Estimates for ideal, clean interfaces

tetragonal ZrAl₃(001) on cubic ZnS(100) | estimated r2SCAN+rVV10 (remark: this method failed a lab check: work of separation) | work of separation 1.8 J/m²